Estimated by a model fitted to DFT

formula; theory; remark; interfacial work of separation [J m⁻²]
ZrS (001) (P4/nmm) deposited on PtSi (011) (Pnma); surrogate r²SCAN+rVV10; -; 1.09
Li2S (110) (Fm-3m) deposited on LaScO3 (100) (Pnma); surrogate r²SCAN+rVV10; -; 1.27
P-3m1 Ag2F(10-10) on Pm-3m ZrRh3(110); surrogate r²SCAN+rVV10; -; 3.05
Ni3S2 (10-11) (R32) deposited on Ni5Ge3 (100) (C2); surrogate r²SCAN+rVV10; -; 2.2
NbO (100) (Pm-3m) deposited on GeTe (100) (Fm-3m); surrogate r²SCAN+rVV10; this method failed a lab check: work of separation; 2.41
CuBS2 (101) (I-42d) deposited on ZnP2 (001) (P4_32_12); surrogate r²SCAN+rVV10; -; 1.13
Sr3GaN3 (0001) (P6_3/m) deposited on AgCuS (001) (Cmcm); surrogate r²SCAN+rVV10; -; 1.75
F-43m GaN(110) on Pnma SrTa2O6(001); surrogate r²SCAN+rVV10; -; 1.22
FeNi (100) (P4/mmm) deposited on SrHg (100) (Pm-3m); surrogate r²SCAN+rVV10; -; 2.42
F-43m ScNiBi(110) on Immm Rb2PtS2(001); surrogate r²SCAN+rVV10; -; 0.36
CrB4 (001) (Pnnm) deposited on Ir (111) (Fm-3m); surrogate r²SCAN+rVV10; -; 5.13
TbMg (100) (Pm-3m) deposited on Gd2BiO2 (103) (I4/mmm); surrogate r²SCAN+rVV10; -; 1.92
GaSe (0001) (P-6m2) deposited on Cu2CdGeS4 (010) (Pmn2_1); surrogate r²SCAN+rVV10; -; 0.27
Pm-3m Cu3Au(111) on Fm-3m Li2Te(111); surrogate r²SCAN+rVV10; this method failed a lab check: work of separation; 0.77
HfSi (001) (Pnma) deposited on Lu2Si2O7 (110) (C2/m); surrogate r²SCAN+rVV10; this method failed a lab check: work of separation; 1.19
Sc3InN (111) (Pm-3m) deposited on DyH2 (111) (Fm-3m); surrogate r²SCAN+rVV10; -; 2.04
Ag (001)/anti-CdI2-type Nb2C (01−12) interface; surrogate r²SCAN+rVV10; this method has passed no lab check, and failed one on pairs that react; 2.34
PtGe (001) (Pnma) deposited on SrSnO3 (010) (Pnma); surrogate r²SCAN+rVV10; this method failed a lab check: work of separation; 1.6
CoGa (110) (Pm-3m) deposited on GaN (11-20) (P6_3mc); surrogate r²SCAN+rVV10; this method failed a lab check: work of separation; 1.55
MoB (001) (I4_1/amd) deposited on HoN (100) (Fm-3m); surrogate r²SCAN+rVV10; this method failed a lab check: work of separation; 2.03
V (100) (Im-3m) deposited on Cr (111) (Im-3m); surrogate r²SCAN+rVV10; -; 4.09
LuIr2 (100) (Fd-3m) deposited on BeO (10-10) (P6_3mc); surrogate r²SCAN+rVV10; this method failed a lab check: work of separation; 1.24
Ta2Ni (211) (I4/mcm) deposited on Al (110) (Fm-3m); surrogate r²SCAN+rVV10; -; 4.5
PdAs2 (100) (Pa-3) deposited on InGaAs2 (001) (P-4m2) [zincblende (100)]; surrogate r²SCAN+rVV10; this method failed a lab check: work of separation; 1.16
TmMg (110) (Pm-3m) deposited on MoSi2 (001) (I4/mmm); surrogate r²SCAN+rVV10; -; 3.45
P4/mmm CoPt(101) on P-3m1 MgBe2N2(0001); surrogate r²SCAN+rVV10; this method failed a lab check: work of separation; 1.25
MgB2 (0001) (P6/mmm) deposited on CsS (011) (Immm); surrogate r²SCAN+rVV10; this method failed a lab check: work of separation; 0.58
Ag3AsS4 (010) (Pmn2_1) deposited on AlP (111)B (F-43m); surrogate r²SCAN+rVV10; -; 1.59
P4132 Ta3Al2C(100) on Fm-3m NbN(100); surrogate r²SCAN+rVV10; -; 3.68
Pb (001)/wurtzite-type BeO (10−10) interface; surrogate r²SCAN+rVV10; this method failed a lab check: a work of adhesion's change between two substrates; 0.37
Ti5Si3 (10-10) (P6_3/mcm) deposited on PaIr3 (100) (Pm-3m); surrogate r²SCAN+rVV10; -; 5.39
Ta(110) on NaTaO3(010) (orthorhombic perovskite structure); surrogate r²SCAN+rVV10; this method failed a lab check: a work of adhesion's change between two substrates; 1.32